formula & space group & method & result \\
\hline
Pt6InSi & Pmn21 & ML-r²SCAN & bulk modulus 223 GPa \\
SrNb$_{2}$S$_{4}$ & #1 & ML-r²SCAN & estimated min. direct gap 0.95 eV \\